These notes report only estimates from a machine-learned model of what the named methods would give, not calculations or measurements. Some random noise has been added.

Next is interstitial gold placed at the CuSe2-on-Si(001) interface (remark: an idealized interface), where surrogate r2SCAN puts the solute segregation energy (energy with the dopant at its preferred interface site less that with it in the semiconductor) at about -2.1 eV.
Density functional theory with surrogate r2SCAN puts the dopant segregation energy for ScNi2Ga (relaxed from COD 1523490) on Si(001) with the tellurium-on-Si substitution at the interface (remark: an idealized interface) at -1.3 eV.
If surrogate r2SCAN is used for the Al_Ge substitutional defect at the junction of Pd2Si (Fe2P type) and Ge(111) (remark: an idealized interface), the resulting segregation energy (energy change on moving the dopant from inside the semiconductor to its most stable interface site) is -0.92 eV.
Estimated segregation energy (minimum dopant energy over interface sites minus its energy within the semiconductor) for gallium on the Ge sublattice located at the Ge(110)/ZrNi2Ga boundary (remark: an idealized interface) (surrogate r2SCAN): -0.6 eV.
If surrogate r2SCAN is used for an interface between NbGe2 (CrSi2 type) and Si(001) containing a substitutional bismuth atom (remark: an idealized interface), the resulting dopant segregation energy is -1.1 eV.
In this work, the segregation energy (best interface site versus semiconductor bulk, negative values favour pile-up) for phosphorus at a site normally held by Si at the interface of Si(110) with an overlayer of CaSi (CrB type) (remark: an idealized interface) at the surrogate r2SCAN level is -0.91 eV.
Property: segregation energy (best interface site versus semiconductor bulk, negative values favour pile-up); system: an interface between Al2Ti2O7 and Si(001) containing tellurium on a host lattice site (remark: an idealized interface; a learned potential made the glass); surrogate r2SCAN value: about -1.31 eV.
